Machine-learning estimates, not calculations

{"compound": "monoclinic HfO2", "system": "S on the O sublattice directly beside a single Ni interstitial", "method": "ML-HSE06", "remark": "shallow levels aren't counted", "thermodynamic charge transition level (+1/0) from the valence band [eV]": 3.19}
{"compound": "wurtzite ZnO", "system": "interstitial N beside a F atom occupying an O site", "method": "surrogate HSE06", "E_B (neutral) [eV]": 1.88}
{"compound": "hexagonal La2O3", "system": "Be in place of one La atom next to Nb in place of one La atom", "method": "ML-estimated HSE06", "remark": "shallow levels aren't counted", "ε(0/-1) above the valence band maximum [eV]": 3.97}
{"compound": "diamond-cubic Ge", "space_group": "Fd-3m", "system": "nearest-neighbor pair of a N interstitial and Al on the Ge site", "method": "surrogate HSE06", "binding energy (positive if they attract) (Fermi level at mid-gap) [eV]": 0.95}